Sr8NiZn2 (space group C2/m)
functional: ML-r2SCAN meta-GGA
shear modulus of elasticity: 7.8 GPa

FeCo3 (001) surface (space group Pmma)
functional: an ML model of the study of adsorption in HSE06 (starting from r2SCAN's structures)
CO adsorption energy (HSE06): -1.56 eV

BaCa3Ti (space group Pm-3m)
functional: ML-r2SCAN meta-GGA
free-carrier plasma frequency: 1.76 eV

4H-SiC/a-Ta0.7Si0.3O1.43N0.61 interface
functional: ML-r2SCAN with hybrid band edges
remark: a learned potential made the glass; this method failed a lab check
electron tunneling barrier: 0.13 eV

Sc on an a-ZrO2 substrate, with 2 interfacial O atoms per nm²
functional: ML-r2SCAN meta-GGA
remark: a learned potential made the glass; this method failed a lab check
metal gate effective work function: 3.49 eV

La2Al6In2Si6Rh9 (space group R-3m)
functional: ML-r2SCAN+rVV10
shear modulus of elasticity: 66 GPa

ZrRh3 on SiGe(110)
functional: ML-r2SCAN with HSE06 band edges
remark: this method failed a lab check
Schottky barrier to the conduction band: 0.73 eV

Ca0.5Pb0.5Zr0.25Hf0.75O3–La0.5Bi0.5Sc0.5Lu0.5O3 heterointerface, (001) orientation, at the in-plane lattice constant of KTa0.75Sb0.25O3
functional: an ML model of a dielectric-dependent hybrid with spin–orbit coupling
remark: this method failed a lab check
ΔEc (La0.5Bi0.5Sc0.5Lu0.5O3 relative to Ca0.5Pb0.5Zr0.25Hf0.75O3): -0.62 eV

K2PuSnTe4 (111) surface (space group P2/m)
functional: ML-r2SCAN meta-GGA
surface energy σ: 0.24 J/m²

MnVSbO6 (space group P21/c)
functional: ML-r2SCAN+U
remark: without LO-TO splitting
top zone-centre optical mode: 817 cm-1

Ba6Bi2PS (space group P21/c)
functional: ML-r2SCAN meta-GGA
shear modulus of elasticity: 11.9 GPa

Al(111)/ilmenite-type ZnTiO3(0001) interface
functional: ML-r2SCAN+rVV10
remark: this method failed a lab check
W_sep: 1.18 J/m²

CaPt3S8 (space group C2/c), neutral Vac_Pt center, Pt-rich chemical potentials
functional: ML-r2SCAN meta-GGA
defect formation enthalpy ΔHf: 2.78 eV

Fe12CeO20 (space group I23), Vac_Fe center
functional: ML-HSE06 hybrid DFT
remark: further charges may be stable
(+/0) CTL above the VBM: 0.68 eV

TiTe on BP(110)
functional: ML-r2SCAN meta-GGA
specific interfacial energy: 0.98 J/m²

Zn2FeC3 (space group P63/mmc), (0001) surface
functional: ML-RPBE
ΔE_CO* (RPBE): -0.45 eV